A fitted model's guesses for possibly hypothetical materials.

[ML-r2SCAN+U] RbFeGe3O8 (P-1): bulk modulus = 44.9 GPa
[ML-r²SCAN] Sc4In12Pd3Au3 intermetallic (C2/m): bulk modulus = 86 GPa
[ML-r²SCAN] Cd1 O4 Se1 (F-43m): bulk modulus = 52 GPa
[ML-r2SCAN+rVV10] GaAl3Sb4 (Pmn21): bulk modulus = 57 GPa